{"formula": "ZnSe(111)A [F-43m]/SrMoO4(001) [I41/a] interface", "xc": "ML-r2SCAN+rVV10 with HSE06 band edges", "ΔEv (ZnSe relative to SrMoO4) [eV]": 3.48}